Machine-learning estimates, not calculations

1. HfZrO4 in Pc, Ag on Hf's site next to Mg on Zr's site, an ordered alloy: ML-estimated HSE06 (remark: shallow levels aren't counted) -3/-4 thermodynamic level below the CBM 3.51 eV